For comparison, Si0.7GeC0.3 has an ML-estimated energy gap of 0.73 eV. For comparison, Sr3Y6Ti2Au2S19 has an ML-estimated index n of 2.74. For comparison, Ca0.26Sr0.74TaO2N has an ML-estimated energy gap of 2.96 eV. For comparison, KCaPH2O5 has an ML-estimated volume per atom of 12.39 Å³. For comparison, Ta2Tl3.95Cu0.05S11 has an ML-estimated energy gap of 1.12 eV. For comparison, PrGaAs has an ML-estimated longitudinal sound velocity of 4.37 km s⁻¹. For comparison, Ba2SeO5 has an ML-estimated melting point T_m of 1500 kelvin. For comparison, NaSrBi5O9 has an ML-estimated energy gap of 2.24 eV. For comparison, Ba2Au2Ni(SeO)2 has an ML-estimated Debye temperature of 195 K. For comparison, ScPb3 has an ML-estimated elastic modulus E of 39.9 GPa. For comparison, Sb4Ag2S7 has an ML-estimated melting point T_m of 580 kelvin. For comparison, Li5Ge3 has an ML-estimated melting point T_m of 960 kelvin.